Estimates for ideal, clean interfaces

ML-predicted r2SCAN+rVV10 predicts that orthorhombic LaRh(111) on a trigonal SiO2(10-11) substrate (remark: this method failed a lab check: work of separation) has a work of separation of 2.84 J m⁻².